{"compound": "tetragonal intermetallic LaMnMo6", "space_group": "No. 123", "method": "ML-r²SCAN", "hydrostatic bulk modulus [GPa]": 150}
{"compound": "monoclinic lead vanadium oxide Pb3V2O8", "space_group": "No. 5", "method": "ML-r²SCAN", "hydrostatic bulk modulus [GPa]": 39}